Estimated by a model fitted to DFT

When rhombohedral CuGaO2(01-12) deposited on rhombohedral CuAlO2(01-12) is calculated with surrogate r2SCAN+rVV10, the work of separation is 2.3 J/m².
We ran surrogate r2SCAN+rVV10 on C15 LuIr2(100) deposited on hexagonal Nb2AlC(0001) and found that its work of separation is 5 J/m².
We ran surrogate r2SCAN+rVV10 on tetragonal FePd(101) deposited on cubic LaRh2(110) and found that its work of separation is 3.2 J/m².
When Al(001)/HfSi2(101) is calculated with surrogate r2SCAN+rVV10 (remark: this method has passed no lab check, and failed one on pairs that react), the work of separation is 2.1 J/m².
When Fm-3m NdTe(100) on P4/nmm NdSF(001) is calculated with surrogate r2SCAN+rVV10 (remark: this method failed a lab check: work of separation), the work of separation is 0.8 J/m².
When Fddd TiGe2(010) on P42/mnm MnF2(101) is calculated with surrogate r2SCAN+rVV10 (remark: this method failed a lab check: work of separation), the work of separation is 0.7 J/m².
We ran surrogate r2SCAN+rVV10 on hexagonal NbSe2(0001) deposited on monoclinic Nb2Se(100) and found that its work of separation is 1.3 J/m².
We ran surrogate r2SCAN+rVV10 on anti-PbCl2-type Cs2S(101) deposited on trigonal Nd2O2Se(0001) and found that its work of separation is 0.4 J/m².
We ran surrogate r2SCAN+rVV10 on fcc Co(110) deposited on cubic CrN(100) (remark: this method failed a lab check: work of separation) and found that its work of separation is 2.3 J/m².
When tetragonal Mn2Au(001) deposited on rhombohedral YOF(0001) is calculated with surrogate r2SCAN+rVV10 (remark: this method failed a lab check: work of separation), the work of separation is 0.7 J/m².
We ran surrogate r2SCAN+rVV10 on Ce(111)/SrO(110) (remark: this method failed a lab check: a work of adhesion's change between two substrates) and found that its work of separation is 1.8 J/m².
We ran surrogate r2SCAN+rVV10 on monoclinic MoO2(010) deposited on SiO2(101) (P41212) (remark: this method failed a lab check: work of separation) and found that its work of separation is 2.4 J/m².
When Cmcm YSi(111) on I4/mmm Pt2Si(101) is calculated with surrogate r2SCAN+rVV10, the work of separation is 2.9 J/m².
When R-3m KPrS2(0001) on I-42d AgInSe2(101) is calculated with surrogate r2SCAN+rVV10, the work of separation is 0.4 J/m².
We ran surrogate r2SCAN+rVV10 on Pm-3m Cu3Au(100) on P-421c Pd4Se(110) and found that its work of separation is 3.5 J/m².
We ran surrogate r2SCAN+rVV10 on CsCl-type SmRh(110) deposited on orthorhombic GeSe(100) (remark: this method failed a lab check: work of separation) and found that its work of separation is 1.7 J/m².
When Al(111)/TaN-terminated Ta2N(−12−11) is calculated with surrogate r2SCAN+rVV10 (remark: this method has passed no lab check, and failed one on pairs that react), the work of separation is 3 J/m².
When A15 Nb3Te(110) deposited on tetragonal ZrO2(001) is calculated with surrogate r2SCAN+rVV10 (remark: this method failed a lab check: work of separation), the work of separation is 2.3 J/m².
We ran surrogate r2SCAN+rVV10 on C40 TaGe2(10-11) deposited on orthorhombic ZrPtGe(101) and found that its work of separation is 2.8 J/m².
When zinc-blende ZnTe(111)A deposited on hexagonal CdSe(0001)A is calculated with surrogate r2SCAN+rVV10, the work of separation is 0.8 J/m².
When NiAl(110)/ZnGa2O4(001) is calculated with surrogate r2SCAN+rVV10 (remark: this method failed a lab check: a work of adhesion's change between two substrates), the work of separation is 1.2 J/m².
We ran surrogate r2SCAN+rVV10 on cubic YB12(110) deposited on cubic Ag2O(110) (remark: this method failed a lab check: work of separation) and found that its work of separation is 2.5 J/m².
When Fd-3m ZrMo2(111) on I-42d CuAlS2(103) is calculated with surrogate r2SCAN+rVV10 (remark: this method failed a lab check: work of separation), the work of separation is 3 J/m².
We ran surrogate r2SCAN+rVV10 on bcc Mo(110) deposited on cubic NbRuSb(110) (remark: this method failed a lab check: work of separation) and found that its work of separation is 4.6 J/m².
When fcc Ag(110) deposited on C15 MgCu2(111) is calculated with surrogate r2SCAN+rVV10, the work of separation is 2.4 J/m².
We ran surrogate r2SCAN+rVV10 on D022 NbGa3(101) deposited on hexagonal NbN(10-10) and found that its work of separation is 2 J/m².
When tetragonal Hf2Si(101) deposited on orthorhombic CoB(001) is calculated with surrogate r2SCAN+rVV10, the work of separation is 4.3 J/m².
We ran surrogate r2SCAN+rVV10 on cubic V3Sb(100) deposited on orthorhombic Pd7Se4(010) and found that its work of separation is 3.4 J/m².
When hexagonal Mn5Ge3(10-10) deposited on monoclinic Nb2O5(100) is calculated with surrogate r2SCAN+rVV10 (remark: this method failed a lab check: work of separation), the work of separation is 1 J/m².
When pyrochlore Bi2Ru2O7(110) deposited on hexagonal MnBi(10-10) is calculated with surrogate r2SCAN+rVV10, the work of separation is 1.7 J/m².
When orthorhombic Ge2ON2(110) deposited on orthorhombic SrCaSi(001) is calculated with surrogate r2SCAN+rVV10, the work of separation is 2.7 J/m².
We ran surrogate r2SCAN+rVV10 on hexagonal WB2(0001) deposited on hexagonal TiB2(10-11) and found that its work of separation is 5.2 J/m².